Estimated by a model fitted to DFT

Fd-3m HfMo2 (100) deposited on P2_12_12 Pd7Se4 (010)
functional: surrogate r²SCAN+rVV10
work of separation: 4.44 J/m²

I4/mmm TaNi2(001) on P42/mnm MgTa2O6(100)
functional: surrogate r²SCAN+rVV10
remark: this method failed a lab check: work of separation
work of separation: 1.41 J/m²

C2/m CoGe (110) deposited on P6_3/mmc Ti (10-10)
functional: surrogate r²SCAN+rVV10
work of separation: 4.7 J/m²

I4/mcm W2B(211) on Pm-3m BaSnO3(100)
functional: surrogate r²SCAN+rVV10
remark: this method failed a lab check: work of separation
work of separation: 2.57 J/m²

P4/mmm TaRu(110) on F-43m InP(110)
functional: surrogate r²SCAN+rVV10
remark: this method failed a lab check: work of separation
work of separation: 2.75 J/m²

Nb (110)/TaN (110) (rock salt structure) stack
functional: surrogate r²SCAN+rVV10
remark: this method has passed no lab check, and failed one on pairs that react
work of separation: 4.24 J/m²

Pna21 ZnCl2(110) on P63/mmc BaAgSb(10-12)
functional: surrogate r²SCAN+rVV10
work of separation: 0.88 J/m²

Im-3m Nb (110) deposited on I4/mmm ZrH2 (112)
functional: surrogate r²SCAN+rVV10
work of separation: 2.73 J/m²

Pa-3 PtAs2(110) on Pm-3m BaSnO3(100)
functional: surrogate r²SCAN+rVV10
work of separation: 0.99 J/m²

Fm-3m Au (100) deposited on I4/m Ta4N5 (100)
functional: surrogate r²SCAN+rVV10
work of separation: 2.33 J/m²

P6_3/mmc Hf (10-10) deposited on Cmc2_1 WP2 (021)
functional: surrogate r²SCAN+rVV10
work of separation: 4.89 J/m²

Cd (0001)/SiO2 (100) (rutile structure) stack
functional: surrogate r²SCAN+rVV10
remark: this method failed a lab check: a work of adhesion's change between two substrates
work of separation: 0.35 J/m²

P-3m1 Ti2O (01-11) deposited on I4/m Ti5Se4 (110)
functional: surrogate r²SCAN+rVV10
work of separation: 1.78 J/m²

P-6m2 TaN (10-11) deposited on P-3m1 ZrSe2 (0001)
functional: surrogate r²SCAN+rVV10
remark: this method failed a lab check: work of separation
work of separation: 1.8 J/m²

Pm-3m YB6(111) on I41/amd Sn(101)
functional: surrogate r²SCAN+rVV10
work of separation: 0.99 J/m²

Pm-3m Fe4N (111) deposited on P6_3/mmc Pr (0001)
functional: surrogate r²SCAN+rVV10
work of separation: 2.83 J/m²

P63/mmc Be(0001) on P-3m1 MgAl2C2(0001)
functional: surrogate r²SCAN+rVV10
remark: this method failed a lab check: work of separation
work of separation: 1.56 J/m²

P6_3/mmc ZrNi3 (0001) deposited on Fm-3m Ag (111)
functional: surrogate r²SCAN+rVV10
work of separation: 2.85 J/m²

Pm-3m TmIn3 (110) deposited on Im-3m Mo (110)
functional: surrogate r²SCAN+rVV10
work of separation: 3.11 J/m²

Pca2_1 HfO2 (110) deposited on Cmc2_1 BaZnF4 (010)
functional: surrogate r²SCAN+rVV10
work of separation: 1.2 J/m²

P6_3/mmc CrSb (10-10) deposited on P4/mmm CoPt (001)
functional: surrogate r²SCAN+rVV10
work of separation: 4.04 J/m²

Cmcm LaRh (010) deposited on Pm-3m Ca3PN (110)
functional: surrogate r²SCAN+rVV10
remark: this method failed a lab check: work of separation
work of separation: 0.95 J/m²

P6_3/mmc Hf (0001) deposited on Imm2 SrSi6N8 (010)
functional: surrogate r²SCAN+rVV10
remark: this method failed a lab check: work of separation
work of separation: 3.45 J/m²

Pm-3m Ti3AlN(111) on Pm-3m LaCd(110)
functional: surrogate r²SCAN+rVV10
work of separation: 2.47 J/m²